crystal	symmetry	functional	result
barium hexafluoroarsenate	P1	ML-DFT-r2SCAN	ε∞ (r2SCAN) 1.99
Ag2ScBO4	I-4	ML-DFT-HSE06	high-frequency dielectric constant 4.08
Sc4As6P7N7	P-1	ML-DFT-r2SCAN	high-frequency dielectric constant 9.5
Ag2B2Se3O	C2	ML-DFT-HSE06	high-frequency dielectric constant 6.72